crystal; space group; theory; effective hole mass [m_0]
CsNaCd₂Sb₂; No. 164; ML-r2SCAN+rVV10; 0.32
Ga₂GePo; No. 122; ML-r2SCAN+rVV10; 0.29
MgInTaO₅; No. 15; ML-r²SCAN; 3
CaLaCuTaO₆; No. 2; ML-r²SCAN; 2.5
Sr7V4O17; R-3m; ML-r2SCAN+rVV10; 7
Na₂Lu₂USe₆; No. 12; ML-r2SCAN+rVV10; 8
Cs₂ThI₆; No. 225; ML-r2SCAN+rVV10; 1.2
C₁₆H₁₄Cr₂O₄Se; No. 15; ML-r2SCAN+rVV10; 26